Estimates, from a fitted model

Columns: ML-estimated band-gap energy [electron volts]; ML-estimated atomic volume [Å³]; ML-estimated Debye θ [kelvins]
Ho2S16Sr3V4 is 1.6 22.5 261
Pb0.9Hf0.1Br2 is 3.4 31.2 113
Bi2Cl12Cs4Pt is 2.0 32.0 138
LiAs0.5In0.5S2 is 2.7 21.2 274
RbGe2BO6 is 5.1 13.36 448
AlBa2InSe5 is 2.5 29.5 203
AgAsF6 (space group Fm-3m) is 4.9 14.58 173
As2HfS6Tl2 is 1.7 24.8 189
In1.86Sn0.14O3.021 is 3.7 12.75 417
ZnO0.97Mn0.03 is 3.3 12.12 419
Bi2NbS6Yb is 0.77 23.0 215
RbSbTe1.9Se0.1 is 0.53 37.7 141
Ce4Ga0.99In0.01SbS9 is 2.0 23.9 269
Br5Sb is 2.2 36.6 107
GeInLiS4 is 3.2 22.8 262
AgCoSe2 is 0.42 18.99 207